Estimated by a model fitted to DFT

Task: estimate the estimated r2SCAN+rVV10 result for a C2/m Nb6C5(021)/R-3m Ba2PCl(0001) junction (remark: this method failed a lab check: work of separation).
Answer: ideal work of separation (W_sep) 0.8 J m-2

Q: What does estimated r2SCAN+rVV10 give for a P63/mmc AuSn(10-11)/Pm-3n trivanadium silicide (100) junction?
A: The ideal work of separation (W_sep) is 2.91 J m-2.

Q: What does estimated r2SCAN+rVV10 give for a Pm-3m MgAu(110)/P63/mmc cadmium(0001) junction?
A: The ideal work of separation (W_sep) is 1.35 J m-2.

Task: estimate the estimated r2SCAN+rVV10 result for a Fm-3m yttrium antimonide (100)/R-3m PdCoO2(01-15) junction.
Answer: ideal work of separation (W_sep) 2.22 J m-2

Task: estimate the estimated r2SCAN+rVV10 result for an I-43m lithium orthoniobate (110)/Fm-3m potassium sulfide (110) junction.
Answer: ideal work of separation (W_sep) 0.63 J m-2

Q: What does estimated r2SCAN+rVV10 give for Pm-3m CsPbCl3(110) on Pm-3m KHgF3(110)?
A: The ideal work of separation (W_sep) is 0.53 J m-2.

Q: What does estimated r2SCAN+rVV10 give for R-3m B6O(01-12) on Pm-3m SrMnO3(100)?
A: The ideal work of separation (W_sep) is 3.59 J m-2.

Task: estimate the estimated r2SCAN+rVV10 result for a Pm-3m NdCd(100)/P63/mmc Ta2GaC(0001) junction.
Answer: ideal work of separation (W_sep) 3.21 J m-2

Q: What does estimated r2SCAN+rVV10 give for a P4/mbm V3B2(201)/R-3m potassium lanthanum sulfide (10-14) junction (remark: this method failed a lab check: work of separation)?
A: The ideal work of separation (W_sep) is 1.44 J m-2.

Task: estimate the estimated r2SCAN+rVV10 result for a R-3m RbTbSe2(0001)/I41/amd thorium silicate (100) junction.
Answer: ideal work of separation (W_sep) 0.27 J m-2

Task: estimate the estimated r2SCAN+rVV10 result for Pm-3m FeCo(110) on P4/mbm V3B2(201).
Answer: ideal work of separation (W_sep) 5.36 J m-2

Q: What does estimated r2SCAN+rVV10 give for P-3m1 Ge2Sb2Te5(0001) on P63/mmc Na3P(0001)?
A: The ideal work of separation (W_sep) is 0.48 J m-2.

Q: What does estimated r2SCAN+rVV10 give for a P63/mmc beryllium(10-11)/P21212 Pd7Se4(110) junction?
A: The ideal work of separation (W_sep) is 3.01 J m-2.

Task: estimate the estimated r2SCAN+rVV10 result for C2/m BiSe2(10-1) on P63/mmc InSe(0001).
Answer: ideal work of separation (W_sep) 0.25 J m-2

Task: estimate the estimated r2SCAN+rVV10 result for a Fm-3m palladium(111)/Cmcm Fe3Al2Si4(021) junction.
Answer: ideal work of separation (W_sep) 4.48 J m-2

Task: estimate the estimated r2SCAN+rVV10 result for a R-3 calcium stannate (10-14)/Pm-3m thallium bromide (110) junction.
Answer: ideal work of separation (W_sep) 0.84 J m-2